Rough figures, taken from calculations and perturbed at random

According to approximate HSE06, the Si_In-O_i pair in bixbyite In2O3 has a transition level for +2/+1 relative to the VBM of 0.66 eV. At the approximate HSE06 level, As on Te's site next to As on Te's site in zinc-blende CdTe (remark: a lower state of As_Te–As_Te(-1) may be missing) shows a binding energy of the -1 complex of 0.24 eV. At the approximate r2SCAN level, the -4 state of vacancy-assisted Hf on Ti sites (with V_Ti) in TiO2 (anatase) (remark: The r2SCAN search in 216 sites also met a path whose top is at only about 2.3 eV) shows a long-range migration barrier (within the (1 0 -1) plane) of 3.02 eV. According to approximate HSE06, the first-neighbour pair formed by C at a site normally held by O and B occupying one Si site in α-quartz SiO2 (P3221) has a +1/0 level, VBM-referenced of 2.8 eV. At the approximate HSE06 level, the C-on-O substitution directly beside a single Sr atom replacing Hf in m-HfO2 shows a -2/-3 level below the conduction band minimum of 1.7 eV. At the approximate r2SCAN level, Zn in interstitial configuration, q = +2 in SiGe (ordered zinc-blende) shows a migration energy (in all three dimensions) of 0.27 eV. At the approximate HSE06 level, La on Ca's site next to La on Ca's site in CaF2 (Fm-3m) (remark: the host may rearrange around La_Ca–La_Ca(-2); the host may rearrange around La_Ca(-1)) shows an association energy for La_Ca(-1) + La_Ca(-1) → La_Ca–La_Ca(-2) of 0.63 eV. According to approximate HSE06, the Al_C substitutional defect immediately neighbouring one C atom in an interstitial position in diamond (remark: Al_C–C_i(+3) has rearranged away from the named sites; Al_C–C_i(+3) may not be converged; Al_C–C_i(+2) has rearranged away from the named sites) has a +3/+2 ionization level above the VBM of 1.01 eV.